Estimates, from a fitted model

Columns: ML-estimated band gap [eV]; ML-estimated formation enthalpy [eV/at.]
BaMnCl4, 5.02 -2.2
MnRu0.6Mo0.4O4, 0.89 -1.7
Tl2Zn3Te4, 1.39 -0.45
In0.8Ga0.4As0.6P0.2, 0.66 -0.25
Ge0.9Sn0.1Te, 0.62 -0.22
Ca0.95Ba0.05Y2S4, 2.92 -2.4
Ba10Bi3P6, 0.54 -1.1
H6TeC2Br2, 2.78 -0.14